Estimated by a model fitted to DFT

HfZrO4 [Pc], nearest-neighbor pair of Sr on the Hf site and a Cd_Zr substitution, an ordered alloy; surrogate HSE06; fixed-charge binding energy for Cd_Zr(-1) + Sr_Hf(0) → Cd_Zr–Sr_Hf(-1) 0.82 eV
cubic CaF2, complex of the F_i defect and the Co interstitial at nearest-neighbour separation; ML-predicted HSE06 (remark: shallow levels aren't counted); transition level below conduction band (-1/-2) 0.68 eV
rutile SnO2, complex of substitutional Sr on the Sn site and a single Sn interstitial at nearest-neighbour separation; surrogate HSE06 (remark: shallow levels aren't counted); location of ε(+3/+2) above the valence band edge 0.31 eV
monoclinic HfO2, Ti at a site normally held by Hf in the first coordination shell of Li occupying one Hf site; ML-predicted HSE06; energy released by the reaction Li_Hf(-3) + Ti_Hf(-1) → Li_Hf–Ti_Hf(-4) -0.47 eV
cubic Y2O3, Y interstitial directly beside the Mg-on-Y substitution; estimated HSE06 (remark: shallow levels aren't counted); transition level above valence band (+1/0) 4.87 eV
hexagonal La2O3 [P-3m1], Ni at an interstitial site next to an interstitial La atom; ML-HSE06 (remark: shallow levels aren't counted); +5/+4 thermodynamic level (from VBM) 1.85 eV
InGaZnO4 [P2/m], vacancy on the Ga sublattice directly beside La on the Zn sublattice, an ordered alloy; ML-estimated HSE06; pair binding energy (La_Zn(+1) + v_Ga(-2) → La_Zn–v_Ga(-1)) 1.39 eV
ZrO2, interstitial C [+2], monoclinic; ML-predicted r2SCAN; energy barrier for diffusion (excluding formation) 1.31 eV
α-Al2O3, nearest-neighbour pair of the Li_Al substitutional defect and the N_O substitutional defect; ML-HSE06 (remark: shallow levels aren't counted); location of ε(+1/0) above the valence band edge 2.13 eV
diamond, interstitial Se atom in the 0 charge state; ML-r2SCAN; migration enthalpy 5.28 eV
α-quartz SiO2, interstitial I atom with charge -1; ML-predicted r2SCAN; long-range migration barrier 0.35 eV
SiC [F-43m], N hopping via vacancies, 3C, on Si's site, paired with a vacancy of Si, charge 0; surrogate r2SCAN; migration enthalpy 6.18 eV
Sc2O3 [Ia-3], interstitial Mn [+2], bixbyite; ML-predicted HSE06; diffusion barrier 1.14 eV
diamond cubic Si [Fd-3m], interstitial Na beside interstitial Co; ML-HSE06 (remark: shallow levels aren't counted); (+1/0) level measured from the valence band maximum 1.02 eV
BAs [F-43m], interstitial Zr in charge state +2, zinc-blende; ML-HSE06; rate-limiting migration barrier 2.57 eV
zinc-blende SiGe [F-43m], P at a site normally held by Ge adjacent to substitutional B on the Si site, an ordered alloy; surrogate HSE06; binding energy at E_F = the valence band's top 0.3 eV
zinc-blende AlAs [F-43m], empty Al lattice site with one Hf atom in place of a host Al atom as its nearest neighbour; estimated HSE06; E_B (neutral) 1.94 eV
β-Ga2O3, Si_Ga substitutional defect adjacent to C at a site normally held by Ga; ML-estimated HSE06; binding energy (positive if they attract) (C_Ga(+2) + Si_Ga(+1) → C_Ga–Si_Ga(+3)) -0.17 eV
Co [P63/mmc], S on Co moving with a neighbouring V_Co, hcp; surrogate r2SCAN; long-range migration barrier 0.81 eV
BN [F-43m], Co at an interstitial site with substitutional Nb on the B site as its nearest neighbour; ML-estimated HSE06; complex binding energy for total charge -1 2.66 eV
ceria (CeO2) [Fm-3m], extra, interstitial Ni atom beside a B atom occupying a Ce site; surrogate HSE06 (remark: shallow levels aren't counted); +1/0 level relative to the VBM 2.26 eV
TiSi2 [Fddd], Cl_Si + V_Si complex, C54; estimated r2SCAN; energy barrier for diffusion (excluding formation) 1.1 eV
zinc-blende GaSb, Te in place of one Sb atom next to Ti substituting for Ga; ML-HSE06; defect-pair binding energy for Te_Sb(+1) + Ti_Ga(+1) + 2 e⁻ → Te_Sb–Ti_Ga(0) 0.14 eV
wurtzite GaN, complex of a vacancy on the N site and a Be atom at an interstitial site; estimated HSE06 (remark: shallow levels aren't counted); ε(+3/+1) above the valence band maximum 1.56 eV